Machine-learning estimates, not calculations

At the ML-predicted HSE06 level, a complex of an aluminum atom occupying a hafnium site and niobium on the hafnium site in HfO2 [Pca21] (remark: shallow levels aren't counted) shows a charge transition level (-2/-3) below the conduction band minimum of 0.38 eV.

According to ML-HSE06, substitutional sodium on the gallium sublattice paired with a N_i interstitial in wurtzite GaN (remark: shallow levels aren't counted) has a distance of the +1/0 level below the conduction band of 1.96 eV.

According to ML-HSE06, substitutional Re on the Zr site and one Sc atom in place of a host Zr atom on neighbouring sites in monoclinic ZrO2 [P21/c] (remark: shallow levels aren't counted) has a CBM-referenced depth of ε(0/-1) of 1.31 eV.

At the estimated HSE06 level, the 1NN complex of Zn on the Ga sublattice with the Ti_In substitutional defect in InGaZnO4 [P2/m] (an ordered alloy) (remark: shallow levels aren't counted) shows a distance of the +1/0 level below the conduction band of 2.63 eV.

At the ML-HSE06 level, a Li_i interstitial beside I replacing an O atom in β-Ga2O3 (remark: shallow levels aren't counted) shows a +4/+3 level below the conduction band minimum of 3.87 eV.

According to ML-predicted HSE06, a vacant Al site adjacent to the Be_Al substitutional defect in θ-Al2O3 [C2/m] (remark: shallow levels aren't counted) has a depth of the +2/+1 level below the CBM of 6.49 eV.